Calculated results with some random noise added

formula  space group  case  method  +4/+2 ionization level above the VBM [eV]
HfO2  Pca21  first-neighbour pair formed by the V_O defect and a vacancy on the O sublattice  approximate HSE06  3.09